crystal; theory; remark; estimated optical gap E_opt from Tauc extrapolation [eV]
amorphous As45Ge9Sb12Se34; ML-r2SCAN with HSE06's shift; "a learned potential made the glass; this method failed a lab check"; 1.0
amorphous Ni52Al27Hf21 oxide; ML-r2SCAN with HSE06's shift; "a learned potential made the glass; this method failed a lab check"; 4.6
amorphous (TiO₂)₀.₉₁₃(Nb₂O₅)₀.₀₅₄(La₂O₃)₀.₀₃₃; ML-r2SCAN with HSE06's shift; "a learned potential made the glass; this method failed a lab check"; 4.0
amorphous (SiO₂)₀.₆₂₂(ZrO₂)₀.₃₄₂(Al₂O₃)₀.₀₃₆; ML-r2SCAN with HSE06's shift; "a learned potential made the glass; this method failed a lab check"; 5.8
amorphous La48Si47Ta5 oxide; ML-r2SCAN with HSE06's shift; "a learned potential made the glass; this method failed a lab check"; 6.0
amorphous Hf51Nb40Zr9 oxide; ML-r2SCAN with HSE06's shift; "a learned potential made the glass; this method failed a lab check"; 4.3
amorphous BO₀.₈₃N₀.₄₄₇; ML-r2SCAN with HSE06's shift; "a learned potential made the glass; this method failed a lab check"; 5.4
amorphous Nb69La31 oxide; ML-r2SCAN with HSE06's shift; "a learned potential made the glass; this method failed a lab check"; 4.4
amorphous (SrO)₀.₇₈₈(Lu₂O₃)₀.₂₁₂; ML-r2SCAN with HSE06's shift; "a learned potential made the glass; this method failed a lab check"; 4.1
amorphous In₃₀Zr₂₃Se₄₇; ML-r2SCAN with HSE06's shift; "a learned potential made the glass; this method failed a lab check"; 1.5
amorphous Si₀.₅₂Y₀.₃₈Ca₀.₁O₀.₁₆₇N₁.₀₂₈; ML-r2SCAN with HSE06's shift; "a learned potential made the glass; this method failed a lab check"; 3.7
amorphous Ge₄₁As₃₅Te₂₄; ML-r2SCAN with HSE06's shift; "a learned potential made the glass; this method failed a lab check"; 0.4
amorphous Ti83Si13Ba4 oxide; ML-r2SCAN with HSE06's shift; "a learned potential made the glass; this method failed a lab check"; 4.1
amorphous (Ta₂O₅)₀.₇₀₉(GeO₂)₀.₂₉₁; ML-r2SCAN with HSE06's shift; "a learned potential made the glass; this method failed a lab check"; 4.8
amorphous Sn₉Ge₈Se₅₈S₂₅; ML-r2SCAN with HSE06's shift; "a learned potential made the glass; this method failed a lab check"; 1.6
amorphous Al₀.₄₄Si₀.₃₂Y₀.₁₈B₀.₀₆O₁.₀₁N₀.₄₃₃; ML-r2SCAN with HSE06's shift; "a learned potential made the glass; this method failed a lab check"; 4.9
amorphous Al67Si14Hf15La4 oxide; ML-r2SCAN with HSE06's shift; "a learned potential made the glass; this method failed a lab check"; 6.2
amorphous Ti₃₈Si₁₇Se₄₅; ML-r2SCAN with HSE06's shift; "a learned potential made the glass; this method failed a lab check"; 2.1
amorphous 51.1ZrO2·42.6HfO2·6.4Nb2O5; ML-r2SCAN with HSE06's shift; "a learned potential made the glass; this method failed a lab check"; 4.5
amorphous (GeO₂)₀.₉₆(SiO₂)₀.₀₄; ML-r2SCAN with HSE06's shift; "a learned potential made the glass; this method failed a lab check"; 4.9
amorphous (HfO₂)₀.₅₃(ZrO₂)₀.₂₆₅(P₂O₅)₀.₁₀₂(La₂O₃)₀.₁₀₂; ML-r2SCAN with HSE06's shift; "a learned potential made the glass; this method failed a lab check"; 5.5
amorphous Zr₀.₇₄Al₀.₁₈Hf₀.₀₈O₀.₈₇₇N₀.₆₈₉; ML-r2SCAN with HSE06's shift; "a learned potential made the glass; this method failed a lab check"; 3.2
amorphous Zr55Si39Al6 oxide; ML-r2SCAN with HSE06's shift; "a learned potential made the glass; this method failed a lab check"; 5.5
amorphous Pb₂₉S₇₁; ML-r2SCAN with HSE06's shift; "a learned potential made the glass; this method failed a lab check"; 1.5